These calculated values have been blurred a little, so none is exact.

If approximate r2SCAN meta-GGA is used for a largely disordered HfPt/amorphous Al2O3 gate stack, interfacial oxygen 4.5 nm⁻² (remark: a learned potential made the glass), the resulting unrelaxed Wad is 3.92 J/m².
Q: What is the approximate r2SCAN meta-GGA unrelaxed Wad for a Ru3Fe/amorphous SiO2 gate stack (remark: a learned potential made the glass)? A: 1.23 J/m².
Note that the approximate r2SCAN meta-GGA unrelaxed Wad for a NiSb/amorphous SiO2 gate stack (remark: a learned potential made the glass) is 0.88 J/m².
Going by approximate r2SCAN meta-GGA, the unrelaxed Wad for AlCd on amorphous HfO2 (remark: a learned potential made the glass) should be 1.24 J/m².
